* tetragonal PtS (001)/orthorhombic BiCuS2 (001): ML-r2SCAN+rVV10 with HSE06 band edges ΔEv (film relative to the substrate) 0.34 eV
* P63/mmc MoTe2(0001) on R-3m RbTbSe2(0001), fit 3: ML-r2SCAN+rVV10 with HSE06 band edges (remark: 4f levels left out) ΔEv (film relative to the substrate) -0.86 eV